{"compound": "Cs2NbSeCl5", "space_group": "I4mm", "method": "ML-HSE06+D3", "predicted band gap E_g [eV]": 2.51}
{"compound": "Ni7IrPt", "space_group": "Pm", "method": "ML-HSE06", "predicted band gap E_g [eV]": 0.00}
{"compound": "C26H28O2Te4", "space_group": "P-1", "method": "ML-HSE06", "predicted band gap E_g [eV]": 2.55}
{"compound": "FeBi2As3Ir3O18", "space_group": "P-1", "method": "ML-HSE06", "predicted band gap E_g [eV]": 0.84}
{"compound": "KPoO2(OH)", "space_group": "P-1", "method": "ML-HSE06", "predicted band gap E_g [eV]": 4.30}
{"compound": "yttrium metaborate", "space_group": "P1", "method": "ML-G0W0 with spin-orbit coupling", "predicted band gap E_g [eV]": 8.51}
{"compound": "Mg(SH)Cl", "space_group": "P-1", "method": "ML-HSE06", "predicted band gap E_g [eV]": 5.12}
{"compound": "Ba2TbNbO6", "space_group": "I4/m", "method": "ML-HSE06", "remark": "4f levels left out", "predicted band gap E_g [eV]": 4.59}
{"compound": "Ba2Cu(NbO4)2", "space_group": "C2/m", "method": "ML-HSE06", "predicted band gap E_g [eV]": 3.74}
{"compound": "Rb2PdICl3", "space_group": "Amm2", "method": "ML-HSE06", "predicted band gap E_g [eV]": 2.34}
{"compound": "Nb3TeAsBr9", "space_group": "P-4m2", "method": "ML-HSE06", "predicted band gap E_g [eV]": 1.18}
{"compound": "MnPbI2Br2", "space_group": "R-3m", "method": "ML-HSE06+D3", "predicted band gap E_g [eV]": 3.19}
{"compound": "RbCd18Mg17Se35Cl", "space_group": "Pm", "method": "ML-HSEsol", "predicted band gap E_g [eV]": 2.33}
{"compound": "ThZrN2Te", "space_group": "P2_1/m", "method": "ML-HSE06", "predicted band gap E_g [eV]": 2.00}
{"compound": "SiHg2WSeS5", "space_group": "R3m", "method": "ML-HSE06", "predicted band gap E_g [eV]": 1.34}
{"compound": "In2AlO4", "space_group": "P-1", "method": "ML-GW (G₀W₀@r2SCAN)", "predicted band gap E_g [eV]": 2.68}